Estimated by a model fitted to DFT

| Compound | Space group | System | Theory | Result |
|---|---|---|---|---|
| diamond cubic Si | Fd-3m | In on Si's site next to Zn on Si's site | ML-predicted hybrid DFT (HSE06) | association energy ((In_Si-Zn_Si)¹⁺ formed from In_Si⁰ + Zn_Si¹⁺, positive means attraction) 1.47 eV |
| o-HfO2 | Pca2_1 | fluorine replacing oxygen adjacent to selenium replacing oxygen | surrogate hybrid DFT (HSE06) | association energy ((F_O-Se_O)³⁻ formed from F_O¹⁻ + Se_O²⁻, positive means attraction) 0.85 eV |